Learned estimates of DFT results for materials that may not exist (not first-principles results):

We ran ML-r²SCAN+rVV10 on amorphous As82Ba18 oxide (remark: a learned potential made the glass) and found that its ρ is 4.46 g cm⁻³.

We ran ML-r2SCAN meta-GGA on a-Co₅₅Zr₄₅ (at.%) (remark: a learned potential made the glass) and found that its ρ is 7.67 g cm⁻³.

We ran ML-r²SCAN+rVV10 on melt-quenched amorphous Sb₂₁Se₇₄S₅ (at.%) (remark: a learned potential made the glass) and found that its ρ is 4.70 g cm⁻³.

When melt-quenched amorphous Ti₃₅Al₉Sb₃₄Se₂₂ (at.%) is calculated with ML-r²SCAN+rVV10 (remark: a learned potential made the glass), the ρ is 5.29 g cm⁻³.

We ran ML-r²SCAN+rVV10 on amorphous Y67Co22La11 oxide (remark: a learned potential made the glass) and found that its ρ is 5.38 g cm⁻³.

When amorphous La62Al31Ca7 oxynitride with 93% N is calculated with ML-r²SCAN+rVV10 (remark: a learned potential made the glass), the ρ is 5.47 g cm⁻³.

When melt-quenched amorphous SnO₂–Al₂O₃–ZnO (86.2 mol% SnO₂, 10.5 mol% Al₂O₃, 3.3 mol% ZnO) is calculated with ML-r²SCAN+rVV10 (remark: a learned potential made the glass), the ρ is 6.11 g cm⁻³.

When amorphous Fe80B17Ge3 is calculated with ML-r2SCAN meta-GGA (remark: a learned potential made the glass), the ρ is 7.42 g cm⁻³.

We ran ML-r²SCAN+rVV10 on melt-quenched amorphous BaO–Al₂O₃–TiO₂ (82.6 mol% BaO, 8.7 mol% Al₂O₃, 8.7 mol% TiO₂) (remark: a learned potential made the glass) and found that its ρ is 5.17 g cm⁻³.

We ran ML-r2SCAN meta-GGA on melt-quenched amorphous Pt₇₆N₂₄ (at.%) (remark: a learned potential made the glass) and found that its ρ is 13.34 g cm⁻³.

When melt-quenched amorphous Al₂O₃–ZrO₂–La₂O₃ (33.8 mol% Al₂O₃, 56.1 mol% ZrO₂, 10.1 mol% La₂O₃) is calculated with ML-r²SCAN+rVV10 (remark: a learned potential made the glass), the ρ is 4.71 g cm⁻³.

We ran ML-r²SCAN+rVV10 on melt-quenched amorphous SiO₂–Y₂O₃–K₂O (72.6 mol% SiO₂, 15.9 mol% Y₂O₃, 11.5 mol% K₂O) (remark: a learned potential made the glass) and found that its ρ is 3.09 g cm⁻³.

When melt-quenched amorphous Si₂₂As₁₃Sb₇Se₅₈ (at.%) is calculated with ML-r²SCAN+rVV10 (remark: a learned potential made the glass), the ρ is 3.79 g cm⁻³.

We ran ML-r²SCAN+rVV10 on melt-quenched amorphous HfO₂–Ta₂O₅–SiO₂ (59.4 mol% HfO₂, 14.3 mol% Ta₂O₅, 26.3 mol% SiO₂) (remark: a learned potential made the glass) and found that its ρ is 7.22 g cm⁻³.

We ran ML-r²SCAN+rVV10 on amorphous As73Mg24P3 oxide (remark: a learned potential made the glass) and found that its ρ is 3.97 g cm⁻³.

When melt-quenched amorphous GeO₂–TiO₂ (95 mol% GeO₂, 5 mol% TiO₂) is calculated with ML-r²SCAN+rVV10 (remark: a learned potential made the glass), the ρ is 3.57 g cm⁻³.